Estimates, from a fitted model

For each compound: ML-estimated lattice parameter a [Å]; ML-estimated melting point T_m [kelvins]; ML-estimated Young's modulus [GPa]
Er2ZnSe4 (Fd-3m, cubic), 11.42 1700 66
LiTb2Cu2 (P4/mbm, tetragonal), 7.12 890 37.0
YMgGeAu (F-43m, cubic), 7.40 1500 105
CsNa (Fd-3m), 8.17 340 2.90
CrIn2Ir (Fm-3m, cubic), 5.488 1400 133
KYbZr2O6 (Pm-3m, cubic), 5.022 2400 210
ErNi4Sn (F-43m, cubic), 7.01 1600 147
Pr2Si5Ru3 (P4/mnc, tetragonal), 10.70 1900 199
Pd3MnBi5 (P63/mcm, hexagonal), 7.90 820 53
NdFe2Si2 (I4/mmm, tetragonal), 3.977 1800 181
Ti0.918Al1.042W0.038In0.002 (P4/mmm), 3.161 1800 174
Pd5AlS (P4/mmm, tetragonal), 4.003 1400 141
Sr15BiB3N9F15 (P63/m), 8.62 1500 70
BaLa2HgS5 (I4/mcm, tetragonal), 8.69 1600 71
Zr5In2.3Sn0.7 (P63/mcm), 8.85 1900 133
HgGa3Se2O6F6 (P63mc, hexagonal), 7.47 920 66
BiBr4GaS (I-4, tetragonal), 9.11 630 21.5
HfMn2Ge2 (I4/mmm, tetragonal), 4.018 1600 169
TlCsTe2 (I-4m2, tetragonal), 7.84 820 22.5
Gd2CrAsO7 (Fd-3m, cubic), 8.43 2000 197
Mn2GeW (Fm-3m, cubic), 5.949 1700 229
Cd6P4PbCl6 (P213, cubic), 9.79 920 42.2
CsTeNO6 (Fd-3m, cubic), 11.12 870 60
CuGd0.3Dy0.7CoO4 (I4/mmm, tetragonal), 4.641 1700 177